According to an ML model of a dielectric-dependent hybrid + SOC, β-Al0.25In0.25Ga1.5O3/β-Al1.25Ga0.75O3 on β-AlGaO3(001) (remark: this method failed a lab check) has an electron barrier from the first layer into the second of 1.2 eV.
At the ML model of a dielectric-dependent hybrid + SOC level, the β-(Al0.75Ga0.25)2O3/β-(In0.125Ga0.875)2O3 heterojunction, (−201) orientation, at the in-plane lattice constant of β-Al0.5In0.25Ga1.25O3 (remark: this method failed a lab check) shows an electron barrier from the first layer into the second of -1.2 eV.
According to an ML model of a dielectric-dependent hybrid + SOC, the BiAlO3/PbSnO3 heterojunction, (001) orientation, at the in-plane lattice constant of NdGaO3 (remark: this method failed a lab check) has an electron barrier from the first layer into the second of 0.4 eV.
At the ML model of a dielectric-dependent hybrid + SOC level, the β-Al1.25In0.25Ga0.5O3/β-Al1.5In0.25Ga0.25O3 heterojunction, (001) orientation, at the in-plane lattice constant of β-Al0.5In0.25Ga1.25O3 (remark: this method failed a lab check) shows an electron barrier from the first layer into the second of 0.2 eV.
At the ML model of a dielectric-dependent hybrid + SOC level, the LaGaO3/Ba0.5Sr0.5Sn0.75Ge0.25O3 heterojunction, (001) orientation, at the in-plane lattice constant of SrTiO3 (remark: this method failed a lab check) shows an electron barrier from the first layer into the second of -2.7 eV.
According to an ML model of a dielectric-dependent hybrid + SOC, the PbHfO3/Sr0.5Ca0.5ZrO3 heterojunction, (001) orientation, at the in-plane lattice constant of Ba0.5Pb0.5Sn0.5Ti0.5O3 (remark: this method failed a lab check) has an electron barrier from the first layer into the second of 1.4 eV.
According to an ML model of a dielectric-dependent hybrid + SOC, the β-Al0.25In0.25Ga1.5O3/β-Sc0.75In0.25GaO3 heterojunction, (010) orientation, at the in-plane lattice constant of β-In0.25Ga1.75O3 (remark: this method failed a lab check) has an electron barrier from the first layer into the second of 0.6 eV.
At the ML model of a dielectric-dependent hybrid + SOC level, the SrZr0.5Hf0.5O3/KNbO3 heterojunction, (001) orientation, at the in-plane lattice constant of K0.5Na0.5TaO3 (remark: this method failed a lab check) shows an electron barrier from the first layer into the second of -2.8 eV.
According to an ML model of a dielectric-dependent hybrid + SOC, the PbHfO3/BaHf0.25Ti0.75O3 heterojunction, (001) orientation, at the in-plane lattice constant of PbZr0.75Sn0.25O3 (remark: this method failed a lab check) has an electron barrier from the first layer into the second of -0.8 eV.
At the ML model of a dielectric-dependent hybrid + SOC level, the β-Al0.75In0.25GaO3/β-Al1.25In0.5Ga0.25O3 heterojunction, (010) orientation, at the in-plane lattice constant of β-Ga2O3 (remark: this method failed a lab check) shows an electron barrier from the first layer into the second of -0.1 eV.
At the ML model of a dielectric-dependent hybrid + SOC level, the BiAlO3/CaHf0.5Ti0.5O3 heterojunction, (001) orientation, at the in-plane lattice constant of SrTiO3 (remark: this method failed a lab check) shows an electron barrier from the first layer into the second of 1.3 eV.
According to an ML model of a dielectric-dependent hybrid + SOC, the CaZr0.25Sn0.75O3/CaZr0.5Sn0.5O3 heterojunction, (001) orientation, at the in-plane lattice constant of CaZrO3 (remark: this method failed a lab check) has an electron barrier from the first layer into the second of 1.2 eV.
According to an ML model of a dielectric-dependent hybrid + SOC, the NaSbO3/Sr0.5Pb0.5Hf0.25Ti0.75O3 heterojunction, (001) orientation, at the in-plane lattice constant of LaGaO3 (remark: this method failed a lab check) has an electron barrier from the first layer into the second of 1.2 eV.
At the ML model of a dielectric-dependent hybrid + SOC level, the Ba0.5Sr0.5HfO3/SrSnO3 heterojunction, (001) orientation, at the in-plane lattice constant of GdScO3 (remark: this method failed a lab check) shows an electron barrier from the first layer into the second of -1.7 eV.
According to an ML model of a dielectric-dependent hybrid + SOC, the PbHf0.25Ti0.75O3/AgNbO3 heterojunction, (001) orientation, at the in-plane lattice constant of LaAlO3 (remark: this method failed a lab check) has an electron barrier from the first layer into the second of -0.5 eV.
At the ML model of a dielectric-dependent hybrid + SOC level, the β-Al1.25In0.25Ga0.5O3/β-AlIn0.25Ga0.75O3 heterojunction, (−201) orientation, at the in-plane lattice constant of β-Al0.5Ga1.5O3 (remark: this method failed a lab check) shows an electron barrier from the first layer into the second of -0.1 eV.